Predictions of a model fitted to DFT for possibly hypothetical materials

Task: estimate the ML-r2SCAN with HSE06 band edges result for Sc3In on c-BN(110) (remark: this method failed a lab check).
Answer: n-type barrier height 3.2 eV

Q: What does ML-r2SCAN with HSE06 band edges give for TaPt3 on N-terminated diamond(001) (remark: this method failed a lab check)?
A: The n-type barrier height is 3.4 eV.

Task: estimate the ML-r2SCAN with HSE06 band edges result for a Pd3Sn/SiGe(110) Schottky contact (remark: this method failed a lab check).
Answer: n-type barrier height 0.7 eV

Task: estimate the ML-r2SCAN with HSE06 band edges result for a Mg5Ga2/SiGe(110) Schottky contact (remark: this method failed a lab check).
Answer: n-type barrier height 0.7 eV

Task: estimate the ML-r2SCAN with HSE06 band edges result for an AuCu/diamond(110) Schottky contact (remark: this method failed a lab check).
Answer: n-type barrier height 3.9 eV

Q: What does ML-r2SCAN with HSE06 band edges give for Ti3Pt on β-Ga2O3(001) (remark: this method failed a lab check)?
A: The n-type barrier height is -0.1 eV.

Q: What does ML-r2SCAN with HSE06 band edges give for a Ta5Si3/N-terminated diamond(110) Schottky contact (remark: this method failed a lab check)?
A: The n-type barrier height is 2.6 eV.

Task: estimate the ML-r2SCAN with HSE06 band edges result for VPt2 on CdSe(0001) (remark: this method failed a lab check).
Answer: n-type barrier height -0.2 eV

Q: What does ML-r2SCAN with HSE06 band edges give for Ti2Pd3 on AlN(0001) (remark: this method failed a lab check)?
A: The n-type barrier height is 2.9 eV.

Q: What does ML-r2SCAN with HSE06 band edges give for Ni2Si on ZnO(10-10) (remark: this method failed a lab check)?
A: The n-type barrier height is -0.1 eV.

Q: What does ML-r2SCAN with HSE06 band edges give for an YRh2/F-terminated diamond(110) Schottky contact (remark: this method failed a lab check)?
A: The n-type barrier height is 0.8 eV.

Q: What does ML-r2SCAN with HSE06 band edges give for a Pd2Ga/AlN(0001) Schottky contact (remark: this method failed a lab check)?
A: The n-type barrier height is 2.6 eV.

Q: What does ML-r2SCAN with HSE06 band edges give for a VIr3/InGaP2(001) Schottky contact (remark: this method failed a lab check)?
A: The n-type barrier height is 0.8 eV.

Q: What does ML-r2SCAN with HSE06 band edges give for a NbRh/AlGaN2(000-1) Schottky contact (remark: this method failed a lab check)?
A: The n-type barrier height is 1.5 eV.

Task: estimate the ML-r2SCAN with HSE06 band edges result for a TaSi2/diamond(110) Schottky contact (remark: this method failed a lab check).
Answer: n-type barrier height 4.3 eV

Q: What does ML-r2SCAN with HSE06 band edges give for a HfGa3/β-Ga2O3(100) Schottky contact (remark: this method failed a lab check)?
A: The n-type barrier height is 0.1 eV.